Estimates, from a fitted model

For each compound: ML-estimated heat conductivity [W/(m K)]; ML-estimated volume per atom [Å³ per atom]; ML-estimated Young's modulus [GPa]
Ca₅Nb₃O₁₂F = 1.85, 13.6, 130
Zr₀.₉Y₀.₁O₁.₉₂₆ = 2.93, 11.6, 215
K6Ag12PdSe11 = 0.383, 25, 32.2
Ga₀.₀₅Al₀.₉₅BiO₃ = 2.31, 11.9, 158
Cu₁₂Al₀.₀₄Sb₃.₉₆S₁₃ = 0.65, 19.0, 35.4
MgPPt = 8.9, 16.1, 124
Cu₃Au₂ = 190, 14.0, 107
Ba₀.₅₆Sr₀.₄₄F₂ = 3.47, 18.2, 72
SnH₂ = 7.4, 16.9, 21.5
Cs₀.₅Rb₀.₅Cl [Fm3̄m, cubic] = 1.08, 37, 19.7
Cr₂S₄O₁₁ = 3.95, 13.9, 54
MnFPbAuS₃ [P4/nmm, tetragonal] = 0.81, 21, 52
GdY5Hf2O13 = 2.48, 13.8, 205
Sr3AlP3 = 1.64, 27, 73
NbRhPb = 5.7, 19.9, 142
KBiSeO = 0.89, 24, 49.3